Machine-learning estimates, not calculations

ML-predicted HSE06 hybrid DFT gives the La–P complex (La_Ga–P_Ga) in cubic gallium arsenide a complex binding energy for (La_Ga–P_Ga)× from La_Ga× + P_Ga× (positive if bound) of 0.39 eV.